Task: estimate the ML-r²SCAN result for As1 B12 Pd1 Ti8 (P-6m2, #187).
Answer: ωp 2.8 eV

Q: What does ML-r²SCAN give for H4 La2 Se1 (R-3m, #166) (at a temperature of 300 K)?
A: The monoisotopic lattice thermal conductivity is 11 W/(m K).

Q: What does ML-r²SCAN give for K3Na2ReO6 (P212121)?
A: The B0 is 46 GPa.

Q: What does ML-r2SCAN+rVV10 give for melt-quenched amorphous Zr0.37Zn0.34In0.29O1.51 (remark: a learned potential made the glass)?
A: The Young's modulus of elasticity is 112 GPa.

Task: estimate the ML-r²SCAN result for TiRh on amorphous ZrO2 (remark: a learned potential made the glass; this method failed a lab check).
Answer: effective metal work function 3.9 eV

Q: What does ML-r2SCAN+rVV10 give for a (111) slab of Ga1 Na1 Se5 Zn3 (P212121, #19)?
A: The ionization energy is 5.5 eV.

Q: What does ML-RPBE give for a (11-21) slab of Rh1 Sn1 (P6/mmm, #191)?
A: The H adsorption energy (RPBE) is -0.4 eV.

Task: estimate the ML-HSE06 result for Cd1 Np1 O8 Pa2 (I-4m2, #119).
Answer: predicted bandgap energy 3.1 eV

Task: estimate the ML-r2SCAN+U+rVV10 result for the (1-10) surface of Cu3Nb2O8 (P-1).
Answer: specific surface energy 1.0 J/m2

Task: estimate the ML-r²SCAN result for Pb1 Pt1 Ti1 (F-43m, #216).
Answer: predicted bandgap energy 0.8 eV

Task: estimate the ML-r2SCAN+rVV10 result for Ag(100)/ML h-BN.
Answer: ideal work of separation (unrelaxed) 0.4 J/m2

Q: What does ML-r2SCAN+rVV10 give for melt-quenched amorphous lanthanum aluminum oxynitride (Al/(La+Al) = 0.37, N/(N+O) = 0.07) (remark: a learned potential made the glass)?
A: The density is 5.4 g cm⁻³.

Task: estimate the ML-PBEsol result for Au5 Cu4 Ni1 (P4/mmm, #123).
Answer: E_f 0.0 eV per atom

Q: What does ML-PBEsol give for a (3-2-12) slab of B2 Co13 Cu3 Ni2 (R-3, #148)?
A: The electron work function is 5.0 eV.

Q: What does ML-HSE06 give for BaMgBeAl2N4 (P2/m)?
A: The ε∞ is 4.9.

Task: estimate the ML-r²SCAN result for a (031) slab of Au2 Pt1 Te2 (Ibam, #72).
Answer: r²SCAN adsorption energy of H -0.1 eV